# Neural-network predictions for real and hypothetical materials (not first-principles results)

## ZnTaNbO6 [C2/m, #12], tantalum vacancy (V_Ta)
ML-r2SCAN with HSE06 band edges results
remark: further charges may be stable
donor level (+1/0) above Ev: 1.1 eV

## GdYGa2O6 [Pmc2_1, #26], gallium-on-gadolinium antisite defect (Ga_Gd)
ML-r2SCAN with HSE06 band edges results
remark: further charges may be stable
donor level (+1/0) above Ev: 0.8 eV